Neural-network predictions for materials that may not exist (not calculations).

With ML-r2SCAN with HSE06 band edges, we obtain for a Zr3Si2 contact on 4H-SiC(0001) (remark: this method failed a lab check) an electron barrier of 0.97 eV.
Calculations on the (0001) surface of NaBaLi (R-3m) with ML-RPBE yield an adsorption energy of H by RPBE of -0.39 eV.
With ML-HSE06 + SOC, we obtain for an AlAs1−xPx (x = 0.5625)/In0.375Ga0.625As0.75Sb0.25 heterostructure, coherently strained to (001)-oriented In0.625Al0.375As (remark: this method failed a lab check) a hole barrier from the first layer into the second of -0.73 eV.
With ML-HSE, we obtain for Ca8PtGe15O40 (C2) a predicted band gap of 3.91 eV.
Calculations on CaLaPd (Pnnm) with ML-r²SCAN yield a phonon-limited resistivity at 300 K of 68 μΩ cm.
With ML-r²SCAN, we obtain for the crystalline NbTc–HfSiO4 interface (remark: a learned potential made the glass; this method failed a lab check) an effective work function of 4.25 eV.
Calculations on bilayer CrOBr with ML-r2SCAN+rVV10 (remark: this method failed a lab check) yield a work of separation of 0.251 J/m².
Calculations on LiSr2FeN2 (P42/mnm) with ML-r²SCAN yield a mean electron effective mass of 1.04 m_e.